# Neural-network predictions for known or invented materials (not simulated directly)

[ML-r²SCAN-L] Ca7Ge3N2 [I4/mmm]: net magnetic moment = 0.001 μB/atom
[ML-r²SCAN+rVV10] Al4RhSe8 [Cc]: elastic constant (C12) = 27 GPa